Surrogate-model predictions

| crystal | symmetry | system | functional | result |
|---|---|---|---|---|
| sapphire (Al2O3) | - | V_O–Al_O pair | ML-estimated HSE | binding energy (positive if they attract) (Al_O(0) + v_O(0) → Al_O–v_O(0)) 1.59 eV |
| 4H-SiC | - | Zn_Si–As_Si pair | estimated HSE | binding energy (positive if they attract) (between neutral defects) 3.24 eV |
| monoclinic HfO2 | - | Ba_Hf–As_O pair | estimated HSE | binding energy (positive if they attract) (As_O(+5) + Ba_Hf(0) → As_O–Ba_Hf(+5)) 3.58 eV |
| 2H-WSe2 | P63/mmc | vacancy of Se next to interstitial Cu | surrogate HSE | binding energy (positive if they attract) (v_Se(-1) + Cu_i(+1) → v_Se–Cu_i(0)) 1.3 eV |